Surrogate-model predictions

Task: estimate the estimated r2SCAN+rVV10 result for AlInAs₂ (112) (P4̄m2) [zincblende (110)] with a CrB (111) (Cmcm) overlayer (remark: this method failed a lab check: work of separation).
Answer: interfacial work of separation 1.7 J/m2

Task: estimate the estimated r2SCAN+rVV10 result for P63/mmc Ti(10-11) on Im-3m Ra(110).
Answer: interfacial work of separation 1.5 J/m2